{"formula": "RaSrOSe", "sg": "Pca2_1", "xc": "ML-r2SCAN+rVV10", "energy offset between the first and second valence bands [eV]": 0.004}